Rough figures, taken from calculations and perturbed at random

approximate HSE06 predicts that the In_Ga–Cd_Ga complex in gallium mononitride has a complex binding energy (positive if bound) for Cd_Ga^- + In_Ga^0 -> (Cd_Ga–In_Ga)^- of -0.11 eV.
approximate HSE06 predicts that the S_C–B_C complex in 4H-carborundum has a (0/+) thermodynamic transition level above the valence band edge of 2.27 eV.
approximate r²SCAN gives V_Co-mediated Ga_Co diffusion in hexagonal cobalt metal (P63/mmc) (hcp) a migration barrier in all three dimensions of 0.82 eV.
approximate HSE06 gives Al on Si's site next to Al on Si's site in ZrSiO4 (I41/amd) (remark: the host may rearrange around Al_Si–Al_Si(+1)) a complex binding energy (positive if bound) for Al_Si^0 + Al_Si^+ -> (Al_Si–Al_Si)^+ of 0.7 eV.